{"compound": "PbBi4Se7", "space_group": "P-3m1", "method": "ML-r2SCAN and r2SCAN+rVV10", "total (electronic + ionic) dielectric constant": 68}
{"compound": "I4̄3d Bi₄Ge₃O₁₂(100)/R3̄ YI₃(0001) interface", "method": "ML-r2SCAN+rVV10 with HSE06 band edges", "valence band discontinuity ΔE_v (positive if higher in Bi₄Ge₃O₁₂) [eV]": -1.18}
{"compound": "(001)-oriented AsB₂Pd₈ surface", "space_group": "C2/m, #12", "method": "ML-DFT (r2SCAN)", "specific surface energy [J m-2]": 1.32}
{"compound": "NO₃Y₃", "space_group": "Pnma, #62", "method": "ML-DFT (r2SCAN)", "remark": "without LO-TO splitting", "highest-frequency Γ mode without LO–TO splitting [cm⁻¹]": 660}
{"compound": "barium zirconium tin oxide Ba₃ZrSn₂O₉", "space_group": "P1̄, #2", "method": "ML-r2SCAN+rVV10", "modulus of elasticity in shear [GPa]": 93}
{"compound": "SrNiF4", "space_group": "Cmcm", "system": "(132) surface, from the bulk band edges", "method": "ML-r2SCAN+U", "ionization potential (IP) [eV]": 7.44}
{"compound": "aluminum silicon titanium oxide glass (Al₀.₆₉Si₀.₂₄Ti₀.₀₇O₁.₆₅₅)", "method": "ML-DFT (r2SCAN)", "remark": "a learned potential made the glass", "per-atom formation energy [eV/atom]": -3.07}
{"compound": "Cl₃HSn", "space_group": "P1̄, #2", "method": "ML-r2SCAN+U+rVV10", "predicted energy gap [eV]": 3.83}